# Output of a DFT surrogate for known or invented materials

## a-Sn₁₇As₂₇Sb₂₃Te₃₃
ML-r2SCAN+rVV10 results
remark: a learned potential made the glass
formation energy: 0.0 eV per atom

## CaAl₂Te₄ in Cccm, 300 K
ML-r²SCAN results
k_L (no isotope scattering): 1.3 W/m·K

## CuAu(101) on Ta2C(0001) (anti-CdI2 structure)
ML-r2SCAN+rVV10 results
remark: this method failed a lab check
work of interfacial separation per unit area: 4.2 J m-2

## a-Al₂₃As₂₀Se₅₇
ML-r2SCAN with HSE06's shift results
remark: a learned potential made the glass; this method failed a lab check
predicted optical band gap (Tauc): 1.9 eV

## SiB3 in Imma, interstitial Cl
an ML model of the study of a defect (r2SCAN, against HSE06's band edges) results
remark: further charges may be stable
defect formation enthalpy at mid-gap E_F under the growth conditions most favourable to the defect: 3.7 eV

## Pt, Ge as a dilute alloying solute
ML-r²SCAN results
heat of solution with respect to the pure elemental solute: -0.7 eV

## La₃SbO₇ in P1̄, Sb_La + La_Sb antisite pair, charge: 0
ML-r²SCAN results
energy cost of swapping two nearby atoms: 2.3 eV

## Y₂Ru₂Zn₂C in C2/m
ML-r²SCAN results
unscreened plasma frequency: 3.5 eV